Estimates for ideal, clean interfaces

ML-r2SCAN+rVV10 predicts that R32 Ni3S2(21-31) on P63/mmc BN(0001) (remark: this method failed a lab check: work of separation) has a work of separation of 0.29 J/m².
ML-r2SCAN+rVV10 gives Fm-3m LaH2(110) on C2 BaTi2O5(10-1) (remark: this method failed a lab check: work of separation) a work of separation of 1.91 J/m².
ML-r2SCAN+rVV10 gives P6/mmm YSi2(10-10) on Pnma CaZrO3(001) (remark: this method failed a lab check: work of separation) a work of separation of 1.07 J/m².
ML-r2SCAN+rVV10 gives tetragonal TiGa₃(112) covered by cubic Ba₃SnO(110) a work of separation of 1.01 J/m².
ML-r2SCAN+rVV10 gives tetragonal TaTe₄(110) covered by cubic Sc₃InN(100) a work of separation of 2.15 J/m².
ML-r2SCAN+rVV10 predicts that B2 PrHg(100) covered by B2 NdZn(100) has a work of separation of 2.87 J/m².
ML-r2SCAN+rVV10 predicts that orthorhombic Na₃AgO₂(001) covered by hexagonal Ho(101̄0) (remark: this method failed a lab check: work of separation) has a work of separation of 2.29 J/m².
ML-r2SCAN+rVV10 gives P4/mbm Nb3B2(100) on Pm-3n Cr3Si(110) a work of separation of 5.89 J/m².
ML-r2SCAN+rVV10 gives cubic LaRh₂(100) covered by hexagonal ScB₂(112̄0) a work of separation of 3.95 J/m².
ML-r2SCAN+rVV10 gives Fm-3m Ag(100) on P-3m1 Ba5Ta4O15(0001) (remark: this method failed a lab check: work of separation) a work of separation of 0.53 J/m².
ML-r2SCAN+rVV10 predicts that P63/mmc Zr(10-11) on R-3m YOF(01-12) (remark: this method failed a lab check: work of separation) has a work of separation of 1.55 J/m².
ML-r2SCAN+rVV10 gives rhombohedral PdCoO₂(011̄5) covered by tetragonal MoO₂(100) a work of separation of 1.51 J/m².
ML-r2SCAN+rVV10 gives orthorhombic perovskite YScO₃(110) covered by hexagonal Nb₂AlC(0001) (remark: this method failed a lab check: work of separation) a work of separation of 2.1 J/m².
ML-r2SCAN+rVV10 gives tetragonal BaTiO₃(100) covered by TaN(101̄0) (P6̄m2) (remark: this method failed a lab check: work of separation) a work of separation of 1.98 J/m².
ML-r2SCAN+rVV10 gives P-3m1 Nd2O3(0001) on I4/mmm Tb2O2Te(101) a work of separation of 1.18 J/m².
ML-r2SCAN+rVV10 predicts that rhombohedral SmSI(0001) covered by cubic HfRu(100) (remark: this method failed a lab check: work of separation) has a work of separation of 1.04 J/m².
ML-r2SCAN+rVV10 gives B32 LiGa(111) covered by L12 VRh₃(110) a work of separation of 3.26 J/m².
ML-r2SCAN+rVV10 predicts that Pm-3m YAg(110) on Pna21 LiB3O5(100) (remark: this method failed a lab check: work of separation) has a work of separation of 1.43 J/m².
ML-r2SCAN+rVV10 predicts that hexagonal NdGa₂(101̄2) covered by hexagonal Zr(0001) has a work of separation of 2.8 J/m².
ML-r2SCAN+rVV10 predicts that the Ru(0001)–N-terminated tungsten carbide-type TaN(101̄2) interface (remark: this method has passed no lab check, and failed one on pairs that react) has a work of separation of 2.84 J/m².
ML-r2SCAN+rVV10 gives orthorhombic BaCu₂S₂(100) covered by face-centered cubic Ag(100) (remark: this method failed a lab check: work of separation) a work of separation of 1.5 J/m².
ML-r2SCAN+rVV10 predicts that pyrochlore La₂Sn₂O₇(100) covered by tetragonal Si₃Ge(110) [diamond structure (100)] has a work of separation of 4.27 J/m².
ML-r2SCAN+rVV10 gives hexagonal YB₂(101̄0) covered by tetragonal TiAlN₂(001) [rock salt (100)] a work of separation of 3.43 J/m².
ML-r2SCAN+rVV10 predicts that Fd-3m LaPt2(111) on Fm-3m ZrO2(111) (remark: this method failed a lab check: work of separation) has a work of separation of 1.67 J/m².
ML-r2SCAN+rVV10 predicts that Sr(111) on Y-ended YB2(11−21) (aluminium diboride structure) (remark: this method has passed no lab check, and failed one on pairs that react) has a work of separation of 1.1 J/m².
ML-r2SCAN+rVV10 gives tetragonal TiAlN₂(110) [rock salt (100)] covered by cubic V₃Sb(110) a work of separation of 3.53 J/m².
ML-r2SCAN+rVV10 predicts that Fd-3m TiW(110) [bcc (110)] on Fd-3m NdPt2(110) has a work of separation of 4.02 J/m².
ML-r2SCAN+rVV10 predicts that α-Co₂Si(101) covered by tetragonal Sn(100) has a work of separation of 2.86 J/m².
ML-r2SCAN+rVV10 gives D03-ordered Fe₃Al(100) covered by cubic LaPb₃(110) a work of separation of 2.15 J/m².
ML-r2SCAN+rVV10 predicts that tetragonal CuInS₂(101) covered by orthorhombic Ni₃B(010) (remark: this method failed a lab check: work of separation) has a work of separation of 2.73 J/m².
ML-r2SCAN+rVV10 gives fcc Cu(111) covered by WC-type ZrTe(101̄1) a work of separation of 2.51 J/m².
ML-r2SCAN+rVV10 gives P6/mmm NbAu2(10-10) on Cmcm ScGe(010) a work of separation of 2.98 J/m².